Source of all values: a machine-learned model estimating the named method's output, not calculations or measurements. Some random noise has been added.

We report the surrogate r2SCAN+rVV10 interfacial work of separation for Ta(110) deposited over Cl at a dose of 1.3e15 cm^-2 on HfO2(101) (tetragonal zirconia structure) (remark: this method failed a lab check: a work of adhesion's change between two substrates) as about 0.5 J/m2.
The surrogate r2SCAN data give the separation energy per unit area (after relaxation, impurity kept on the side that minimizes the energy) for the TiN(001)/Mo-ended Mo2B(001) (CuAl2 structure) junction incorporating Mg at a dose of 8.2e14 cm^-2 (remark: not checked against measurements) as 1.21 J/m2.
We report the surrogate r2SCAN relaxed separation energy per unit area for the interface between Tl(0001) and B-ended CuAl2-type W2B(001) containing H impurities at 5.7e14 cm⁻² (remark: not checked against measurements) as about 0.7 J/m2.
The relaxed interfacial work of separation obtained with surrogate r2SCAN for the Ir(111)/rutile-type OsO2(110) interface with B at 0.30 monolayer coverage (remark: not checked against measurements) is 2.52 J/m2.
